| formula | symmetry | theory | remark | result |
|---|---|---|---|---|
| NbIr on AlN (000-1) | - | ML-r2SCAN with HSE06 band edges | this method failed a lab check | electron barrier height 2.22 eV |
| NdS (100)/BaHI (001) | - | ML-r2SCAN+rVV10 | this method failed a lab check | work of interfacial separation 0.36 J/m2 |
| Pd (111)/1L-BiOBr junction | - | ML-r2SCAN+rVV10 with HSE06 band edges | this method failed a lab check | electron barrier height -0.18 eV |
| PdBeSe2 | P42/mmc | ML-r2SCAN meta-GGA | - | modulus of rigidity 28.9 GPa |
| Ir (111)/CaTiO3 (001) (orthorhombic perovskite structure) interface | - | ML-r2SCAN+rVV10 with HSE06 band edges | - | electron barrier height 0.57 eV |
| monolayer InSe on RuAl(110) | - | ML-r2SCAN+rVV10 with HSE06 band edges | this method failed a lab check | electron barrier height 0.84 eV |
| Hf0.82Mg0.18O1.82 glass | - | ML-r2SCAN with HSE06's shift | a learned potential made the glass; this method failed a lab check | estimated Tauc gap energy ET 5.54 eV |
| amorphous As27Ga30S43 | - | ML-r2SCAN with HSE06's shift | a learned potential made the glass; this method failed a lab check | estimated Tauc gap energy ET 1.71 eV |